{"compound": "antimony(0001) on a molybdenum dioxide (010) substrate", "method": "ML-r2SCAN+rVV10", "remark": "this method failed a lab check", "interfacial work of separation [J m-2]": 0.33}
{"compound": "bismuth(0001) on a tetragonal zirconia-structured zirconia(001) substrate", "method": "ML-r2SCAN+rVV10", "remark": "this method failed a lab check", "interfacial work of separation [J m-2]": 0.35}
{"compound": "silver(001) on an yttrium tantalate (010) substrate", "method": "ML-r2SCAN+rVV10", "remark": "this method failed a lab check", "interfacial work of separation [J m-2]": 0.55}
{"compound": "In(101) on HfN(110) (rock salt structure)", "method": "ML-r2SCAN+rVV10", "remark": "this method failed a lab check", "interfacial work of separation [J m-2]": 2.25}